Estimated by a model fitted to DFT

zinc-blende ZnS, Ag_Zn substitution next to interstitial Fe | surrogate HSE06 (remark: shallow levels aren't counted) | transition level above valence band (+1/0) 1.34 eV